Approximate values: calculated results with some random noise added.

We report the approximate HSE06 association energy (neutral defects, isolated defects minus complex) for a pair made of a substitutional C impurity at the O site and a substitutional Nb impurity at the Hf site in baddeleyite-type HfO₂ as 2.26 eV.
For a system consisting of a pair made of a substitutional Pt atom and the Li interstitial in diamond cubic Si, the approximate r2SCAN acceptor ionization energy (0/-) is 0.63 eV.
This section concerns Nb on Sn's site next to Sb on Sn's site in rutile SnO2 (P42/mnm), whose trap level Et − Ev (2+/+) in approximate r2SCAN is about 1.77 eV.
Based on approximate r2SCAN, the activation barrier for 3D migration (upper bound) for interstitial Co (Coᵢ) diffusion in wurtzite ZnO (2+ charge state, unpaired electrons: 3) is estimated at about 0.8 eV.
The approximate HSE06 prediction for the metastable trap depth Ec − Et (2+/+) of a pair made of a substitutional Bi atom and a substitutional Te atom in Si-I is about 1.19 eV.
The table lists the approximate HSE06 trap depth Ec − Et (0/-) for a pair made of a substitutional C impurity at the N site and a substitutional Mg impurity at the B site in zincblende BN as 4.1 eV.
The approximate HSE06 number for the trap level Et − Ev (0/2-) of a pair made of a substitutional Zr impurity at the Sc site and the H interstitial in cubic Sc₂O₃ is 5.74 eV.
Result for a pair made of a substitutional O impurity at the N site and the Ga vacancy in wurtzite GaN, approximate r2SCAN level, E(d = 4.54 Å) − E(nearest pair) for q = -2 (lowest found): 1.31 eV.
In the case of the antimony dopant replacing silicon at site 1 of atomic plane 1 (coordinated by 4 Si) at the interface between silicon and amorphous Pt₀.₅₀Si₀.₅₀, sample 1, the change in electron Schottky barrier height from approximate HSE06 (VASP, unrelaxed, k points: 2, spin orbit: False) is -0.6 eV.
